ML-r2SCAN+U shifted to the HSE06 gap predicts that BiFeHMoO6 [P-1, triclinic] has an efficiency of an ideal solar cell 0.5 μm thick by direct absorption of 12.4 %. ML-r2SCAN shifted to the HSE06 gap predicts that Ac2Na3NpS6 [C2/m, monoclinic] has an efficiency of an ideal solar cell 0.5 μm thick by direct absorption of 13.0 %. ML-r2SCAN+rVV10 shifted to the HSE06 gap predicts that C8H5ClN4 [P21/c, monoclinic] has an efficiency of an ideal solar cell 0.5 μm thick by direct absorption of 0.3 %. ML-r2SCAN shifted to the HSE06 gap predicts that AgHgPO4 [C2] has an efficiency of an ideal solar cell 0.5 μm thick by direct absorption of 3.2 %. ML-r2SCAN+U shifted to the HSE06 gap gives Hg3MoS2F6 [P-1] an efficiency of an ideal solar cell 0.5 μm thick by direct absorption of 3.7 %. ML-r2SCAN+rVV10 shifted to the HSE06 gap predicts that Hg2S4Tl2Zn [C2/c, monoclinic] has an efficiency of an ideal solar cell 0.5 μm thick by direct absorption of 14.5 %. ML-r2SCAN shifted to the HSE06 gap + SOC gives Cl5Fr4Tl [I4/m, tetragonal] an efficiency of an ideal solar cell 0.5 μm thick by direct absorption of 0.0 %. ML-r2SCAN+rVV10 shifted to the HSE06 gap gives Cs2LuScS4 [P-3m1] an efficiency of an ideal solar cell 0.5 μm thick by direct absorption of 0.9 %. ML-r2SCAN shifted to the HSE06 gap predicts that InNa5O14P4 [P-1, triclinic] has an efficiency of an ideal solar cell 0.5 μm thick by direct absorption of 0.0 %. ML-r2SCAN+rVV10 shifted to the HSE06 gap predicts that InLiSe4Zn2 [I-42m, tetragonal] has an efficiency of an ideal solar cell 0.5 μm thick by direct absorption of 14.8 %. ML-r2SCAN+rVV10 shifted to the HSE06 gap gives B10H8O2 [P21, monoclinic] an efficiency of an ideal solar cell 0.5 μm thick by direct absorption of 0.0 %. ML-r2SCAN+rVV10 shifted to the HSE06 gap gives F4S3Se3Sr8 [Cm, monoclinic] an efficiency of an ideal solar cell 0.5 μm thick by direct absorption of 0.3 %. ML-r2SCAN shifted to the HSE06 gap gives H2Lu2O6Sc2Se [C2/c, monoclinic] an efficiency of an ideal solar cell 0.5 μm thick by direct absorption of 0.7 %. ML-r2SCAN+rVV10 shifted to the HSE06 gap predicts that hafnium triselenide [P21/m, monoclinic] has an efficiency of an ideal solar cell 0.5 μm thick by direct absorption of 14.8 %. ML-r2SCAN shifted to the HSE06 gap gives potassium bismuth tungstate [Pc, monoclinic] an efficiency of an ideal solar cell 0.5 μm thick by direct absorption of 0.0 %. ML-r2SCAN shifted to the HSE06 gap gives F8Na2NiPd [P-1, triclinic] an efficiency of an ideal solar cell 0.5 μm thick by direct absorption of 1.1 %. ML-r2SCAN+rVV10 shifted to the HSE06 gap gives N6H8Sn2O4 [P-1] an efficiency of an ideal solar cell 0.5 μm thick by direct absorption of 0.0 %. ML-r2SCAN+U shifted to the HSE06 gap predicts that Cs2F6MoNa [C2/m, monoclinic] has an efficiency of an ideal solar cell 0.5 μm thick by direct absorption of 0.1 %. ML-r2SCAN+rVV10 shifted to the HSE06 gap gives C11H10Br2O5 [P-1, triclinic] an efficiency of an ideal solar cell 0.5 μm thick by direct absorption of 0.8 %. ML-r2SCAN+rVV10 shifted to the HSE06 gap gives C6H6N4O2 [P-1, triclinic] an efficiency of an ideal solar cell 0.5 μm thick by direct absorption of 0.7 %. ML-r2SCAN+rVV10 shifted to the HSE06 gap predicts that AlBiS2Se3Sr2 [P-1, triclinic] has an efficiency of an ideal solar cell 0.5 μm thick by direct absorption of 7.3 %. ML-r2SCAN+rVV10 shifted to the HSE06 gap predicts that RbTaOCl4 [C2] has an efficiency of an ideal solar cell 0.5 μm thick by direct absorption of 0.0 %. ML-r2SCAN shifted to the HSE06 gap + SOC predicts that Au2LaMn3NpO8 [P-1, triclinic] has an efficiency of an ideal solar cell 0.5 μm thick by direct absorption of 21.7 %. ML-r2SCAN+rVV10 shifted to the HSE06 gap gives SiSn2Ge3Te12 [P2] an efficiency of an ideal solar cell 0.5 μm thick by direct absorption of 21.4 %. ML-r2SCAN+rVV10 shifted to the HSE06 gap gives C12H11N5O6Se [P-1, triclinic] an efficiency of an ideal solar cell 0.5 μm thick by direct absorption of 5.0 %. ML-r2SCAN shifted to the HSE06 gap gives CuLi3O3 [P42/mnm, tetragonal] an efficiency of an ideal solar cell 0.5 μm thick by direct absorption of 2.8 %. ML-r2SCAN+rVV10 shifted to the HSE06 gap predicts that S7H5Br2O2Tc [P21/m] has an efficiency of an ideal solar cell 0.5 μm thick by direct absorption of 19.2 %. ML-r2SCAN+rVV10 shifted to the HSE06 gap gives POCl2F [P21/c] an efficiency of an ideal solar cell 0.5 μm thick by direct absorption of 0.0 %. ML-r2SCAN+rVV10 shifted to the HSE06 gap gives CdBrCl [Pnma] an efficiency of an ideal solar cell 0.5 μm thick by direct absorption of 0.1 %. ML-r2SCAN+rVV10 shifted to the HSE06 gap gives Br2Ge6H10N2 [P-1, triclinic] an efficiency of an ideal solar cell 0.5 μm thick by direct absorption of 2.9 %. ML-r2SCAN shifted to the HSE06 gap predicts that LaO4Pb [P-1, triclinic] has an efficiency of an ideal solar cell 0.5 μm thick by direct absorption of 6.0 %. ML-r2SCAN+U shifted to the HSE06 gap predicts that MnW3O6 [C2/m] has an efficiency of an ideal solar cell 0.5 μm thick by direct absorption of 23.2 %.